# A fitted model's guesses (not first-principles results)

monoclinic CaN₆Sc₃Y₂ in C2/m | ML-r2SCAN | interband ε2 at 0.5 eV 17.2
monoclinic F₄Pb in P2₁/c | ML-r²SCAN+rVV10 shifted to the HSE06 gap | η_max of an ideal 0.5 μm thick solar cell (direct transitions only) 0.1 %